# Properties predicted by machine learning for possibly hypothetical materials (not simulated directly)

Crystal  Space group  Theory  Result
Ba6Ca3Cu4Hg3Pt2O18  P21/c  ML-r²SCAN+U  lattice vibrational free energy at 600 K -112 meV atom⁻¹
W$_2$Sn$_3$Nb$_5$Sc$_3$C$_2$N$_3$  P2/m  ML-DFT-r2SCAN  dip position in the reflection spectrum 512 nm
Ag$_3$RbO$_2$  Ibam  ML-r²SCAN with spin–orbit coupling  r²SCAN bandgap including SOC 1.18 eV
Li5Th5Sc4Tl6  P-43m  ML-DFT-r2SCAN  density ρ 8.87 g cm⁻³